These calculated values have been blurred a little, so none is exact.

Evaluating the electron barrier from the first layer into the second for the interface of CdSe0.1875Te0.8125 with InSb grown on InSb(110) (remark: this method failed a lab check: barrier for electrons) with approximate HSE06+SOC gives -0.4 eV.
We report the approximate HSE06+SOC electron barrier from the first layer into the second for the interface of AlSb with In0.375Ga0.625Sb grown on Al0.3125Ga0.6875Sb(001) as about -0.8 eV.
Based on approximate HSE06+SOC, the electron barrier from the first layer into the second for In0.125Ga0.875Sb/In0.4375Ga0.5625As0.25Sb0.75 on InAs(001) is estimated at -0.51 eV.
Approximate HSE06+SOC | the interface of Hg0.5625Zn0.125Mg0.3125Se0.625Te0.375 with Hg0.6875Zn0.3125S0.0625Se0.5625Te0.375 grown on GaSb(001) | electron barrier from the first layer into the second | about -0.43 eV
We consider the interface of AlAs0.5P0.5 with GaP grown on GaP(001), for which the approximate HSE06+SOC electron barrier from the first layer into the second is 0.36 eV.
Evaluating the electron barrier from the first layer into the second for the interface of CdSe with Hg0.125Zn0.625Cd0.25S0.1875Te0.8125 grown on GaSb(001) with approximate HSE06+SOC gives 0.46 eV.
The approximate HSE06+SOC data give the electron barrier from the first layer into the second for the interface of InAs0.5P0.5 with InAs0.8125P0.1875 grown on GaSb(001) as -0.23 eV.
Note on the interface of In0.375Ga0.625P with In0.5625Al0.4375P grown on GaAs(001): electron barrier from the first layer into the second with approximate HSE06+SOC is about 0.15 eV.
Density functional theory with approximate HSE06+SOC puts the electron barrier from the first layer into the second for the interface of AlAs0.625Sb0.375 with In0.375Ga0.625As grown on InP(110) at about -0.78 eV.
For the interface of KNbO3 with Sr0.5Pb0.5HfO3 grown on KTaO3(001) (remark: this method failed a lab check: barrier for electrons), we find the approximate dielectric-dependent hybrid+SOC electron barrier from the first layer into the second to be 1.8 eV.
The approximate dielectric-dependent hybrid+SOC result for the electron barrier from the first layer into the second of the interface of SrHfO3 with SrZr0.5Ti0.5O3 grown on SrHfO3(001) (remark: this method failed a lab check: barrier for electrons) is -1.63 eV.
The table lists the approximate HSE06+SOC electron barrier from the first layer into the second for the interface of In0.5Ga0.5As with In0.5625Al0.1875Ga0.25As grown on InP(001) as 0.07 eV.
Evaluating the electron barrier from the first layer into the second for the interface of Hg0.0625Zn0.0625Mg0.875S with Zn0.9375Cd0.0625S0.6875Te0.3125 grown on GaAs(001) with approximate HSE06+SOC gives 0.0 eV.
In approximate HSE06+SOC, the electron barrier from the first layer into the second associated with the interface of InAs with Al0.375Ga0.625Sb grown on InAs(110) is about 1.1 eV.
With approximate HSE06+SOC, the electron barrier from the first layer into the second for Hg0.0625Zn0.9375Se0.0625Te0.9375/CdSe on InP(110) is about -1.37 eV.
For the interface of MgS0.8125Te0.1875 with Hg0.5625Cd0.4375S grown on InP(110), we find the approximate HSE06+SOC electron barrier from the first layer into the second to be about -2.05 eV.
In approximate HSE06+SOC, the electron barrier from the first layer into the second associated with the interface of In0.0625Al0.9375As0.25Sb0.75 with Al0.125Ga0.875As0.1875Sb0.8125 grown on InAs(001) is about -0.80 eV.
